* MnRa₂S₃ in Aem2, at 300 K: ML-r²SCAN+rVV10 isotope-pure lattice thermal conductivity (LTC) 1.9 W/mK
* AcF₈Sb in P2₁/m: ML-DFT (r2SCAN) lattice contribution to the thermal conductivity at 300 K (directional average, single isotope per element, r2SCAN + BTE) 0.9 W/mK
* NaGaSi2O6 in C2/c, at 300 K: ML-r²SCAN+U isotope-pure lattice thermal conductivity (LTC) 7 W/mK
* ThZr6Ni7In3PbSb3 in R3, temperature: 300: ML-r²SCAN+rVV10 lattice contribution to the thermal conductivity at 300 K (directional average, single isotope per element, r2SCAN + BTE) 7 W/mK
* B₂Mg₃N₄ in Pnnm, at 300 K: ML-DFT (r2SCAN) isotope-pure lattice thermal conductivity (LTC) 10 W/mK
* ScBCO in R-3m, at 300 K: ML-DFT (r2SCAN) isotope-pure lattice thermal conductivity (LTC) 27 W/mK
* Co₂Nb₂RhSb in I4̄2d, at 300 K: ML-DFT (r2SCAN) isotope-pure lattice thermal conductivity (LTC) 16 W/mK
* Am₂MoO₆ in C2/c, at 300 K: ML-DFT (r2SCAN) isotope-pure lattice thermal conductivity (LTC) 2.7 W/mK
* HgSb2 in Pna21: ML-r²SCAN+rVV10 lattice contribution to the thermal conductivity at 300 K (directional average, single isotope per element, r2SCAN + BTE) 0.8 W/mK
* Li₈Na₄Nb₃O₃₆Pa₉ in P42₁2: ML-DFT (r2SCAN) lattice contribution to the thermal conductivity at 300 K (directional average, single isotope per element, r2SCAN + BTE) 2.1 W/mK
* Sr3CaMg3TeSe6 in Pm, at 300 K: ML-r²SCAN+rVV10 isotope-pure lattice thermal conductivity (LTC) 2.6 W/mK
* AsGaIn₂S₃ in Cm: ML-r²SCAN+rVV10 lattice contribution to the thermal conductivity at 300 K (directional average, single isotope per element, r2SCAN + BTE) 5 W/mK
* Zn4SiS6 in Cc: ML-DFT (r2SCAN) lattice contribution to the thermal conductivity at 300 K (directional average, single isotope per element, r2SCAN + BTE) 7 W/mK
* AlGa₂O₉Sb₃Sr in P1, at 300 K: ML-DFT (r2SCAN) isotope-pure lattice thermal conductivity (LTC) 2.4 W/mK
* Li₄O₁₂Pb₃Zr₂ in R3̄m, temperature: 300: ML-DFT (r2SCAN) lattice contribution to the thermal conductivity at 300 K (directional average, single isotope per element, r2SCAN + BTE) 4 W/mK
* K2Na2CeZnP7 in P1, at 300 K: ML-r²SCAN+rVV10 isotope-pure lattice thermal conductivity (LTC) 1.0 W/mK
* GeO₃Zn₂ in Fm3̄c, at 300 K: ML-r²SCAN+rVV10 isotope-pure lattice thermal conductivity (LTC) 4 W/mK
* FrNbSe3 in P21/c, temperature: 300: ML-r²SCAN+rVV10 lattice contribution to the thermal conductivity at 300 K (directional average, single isotope per element, r2SCAN + BTE) 0.5 W/mK
* CrFe₃O₆ in R3̄, at 300 K: ML-r²SCAN+U isotope-pure lattice thermal conductivity (LTC) 11 W/mK
* InMg₂N₄Ta in Pmn2₁, at 300 K: ML-DFT (r2SCAN) isotope-pure lattice thermal conductivity (LTC) 40 W/mK
* CuKO₄V in Pnma, at 300 K: ML-DFT (r2SCAN) isotope-pure lattice thermal conductivity (LTC) 2.0 W/mK
* AlLiO₆TeZn in Pna2₁, at 300 K: ML-DFT (r2SCAN) isotope-pure lattice thermal conductivity (LTC) 4 W/mK
* Ni₂SbSnTh₂ in I4̄2d, at 300 K: ML-DFT (r2SCAN) isotope-pure lattice thermal conductivity (LTC) 5 W/mK
* AlNaP₂Sn in Pnma: ML-DFT (r2SCAN) lattice contribution to the thermal conductivity at 300 K (directional average, single isotope per element, r2SCAN + BTE) 3 W/mK
* Ag₃GaO₅Sn in P31m, at 300 K: ML-r²SCAN+rVV10 isotope-pure lattice thermal conductivity (LTC) 5 W/mK
* GeLi₂S₂Se in R3̄: ML-DFT (r2SCAN) lattice contribution to the thermal conductivity at 300 K (directional average, single isotope per element, r2SCAN + BTE) 3.0 W/mK
* O₁₂P₃Te₂ in R3̄: ML-DFT (r2SCAN) lattice contribution to the thermal conductivity at 300 K (directional average, single isotope per element, r2SCAN + BTE) 1.4 W/mK
* LaNaO₇Ta₂ in I4̄m2, at 300 K: ML-DFT (r2SCAN) isotope-pure lattice thermal conductivity (LTC) 3.2 W/mK
* Rb4ThO4 in P-1, temperature: 300: ML-DFT (r2SCAN) lattice contribution to the thermal conductivity at 300 K (directional average, single isotope per element, r2SCAN + BTE) 1.0 W/mK
* MnMoO₆Ta in P4₂nm, at 300 K: ML-r²SCAN+U isotope-pure lattice thermal conductivity (LTC) 5 W/mK
* HgK₂Po in Fm3̄m, temperature: 300: ML-r²SCAN+rVV10 lattice contribution to the thermal conductivity at 300 K (directional average, single isotope per element, r2SCAN + BTE) 0.6 W/mK
* O₄RhSb in I4₁md, at 300 K: ML-r²SCAN+U isotope-pure lattice thermal conductivity (LTC) 34 W/mK